Every entry in this file is a machine-learned estimate of what the listed functional would return, not a calculated or measured result. Some random noise has been added.

ML-predicted r2SCAN puts the separation energy per unit area (after relaxation, impurity kept on the side that minimizes the energy) for Ir(001)/Ga2O3(11-20) (corundum structure) with an amount of Cl equivalent to 1/3 ML between film and substrate (remark: not checked against measurements) at 0.3 J/m².
When Au substituting for Si as a nearest neighbour of Ga substituting for Ge in SiGe (F-43m) is treated with ML-predicted HSE06, the pair binding strength (energy by which the neutral pair lies below its separate neutral constituents) is 0.8 eV.
Based on ML-predicted HSE06, the complex binding energy (sum of the two neutral formation energies minus that of the neutral pair) for a defect pair in SiGe with interstitial Nb next to Bi on the Ge sublattice is estimated at 0.6 eV.
The entry for the 1NN complex of one Ta atom in place of a host Si atom with Ni at an interstitial site in silicon records the ML-predicted HSE06 neutral binding energy (referenced to the two isolated neutral defects, positive if pairing is favoured) as about 2.3 eV.
For a substitutional S atom placed at the Ni2Ge-on-Si(110) interface (remark: an idealized interface), the ML-predicted r2SCAN segregation energy (minimum dopant energy over interface sites minus its energy within the semiconductor) is about -2.2 eV.
With the ML-predicted HSE06 functional, the overall binding energy for a vacancy with one N and three Sn on neighbouring lattice sites in Si (remark: all defects neutral) works out to 4.79 eV.
Question: For N on the Si sublattice at the boundary between Si(110) and a film of TiIr (remark: an idealized interface), what is the energy of segregation (dopant at the optimal interface site minus dopant in the semiconductor) in ML-predicted r2SCAN? Answer: about -2.3 eV.
What does ML-predicted HSE06 give for the complex binding energy (sum of the two neutral formation energies minus that of the neutral pair) of the N_As substitutional defect as a nearest neighbour of one Fe atom in an interstitial position in zinc-blende AlAs? about 1.12 eV.
In the ML-predicted HSE06 description of the 1NN complex of Br at a site normally held by Ge with substitutional Ba on the Si site in SiGe, ordered as zinc blende (the real alloy is random), the binding energy (separated minus paired, all defects neutral) is 3.4 eV.
[ML-predicted HSE06] The stepwise interstitial binding energy for the defect in Si made by adding Al at an interstitial site to a vacant site bordered by one Se in substitutional positions (remark: all defects neutral) is about 5.3 eV.
Going by ML-predicted HSE06, the defect-pair binding energy (all species neutral, positive for attraction) for an added Co atom on top of the layer and the Br_S substitutional defect on neighbouring sites in monolayer MoS2 should be 1.3 eV.
Question: For germanium containing Pd at an interstitial site attached to a monovacancy with four Bi substituted in its first shell (remark: all defects neutral), what is the incremental interstitial binding energy in ML-predicted HSE06? Answer: about 0.60 eV.
